Task: estimate the ML-DFT (r2SCAN) result for AlB3O6 (space group Pnma, #62).
Answer: effective mass (holes) 4.0 m₀

Q: What does ML-r2SCAN+U give for VNbTi2H2O10 (space group P2_1/c, #14)?
A: The bulk modulus B0 is 77 GPa.

Task: estimate the ML-HSE06 + SOC result for the InAs/AlAs0.125Sb0.875 heterojunction on a (001) Al0.5Ga0.5Sb substrate (remark: this method failed a lab check).
Answer: conduction band offset of the second layer with respect to the first layer 1.36 eV

Task: estimate the ML-r2SCAN+rVV10 result for V2In3Co6Te10 (vanadium indium cobalt telluride) (space group Immm, #71).
Answer: estimated energy gap 0.00 eV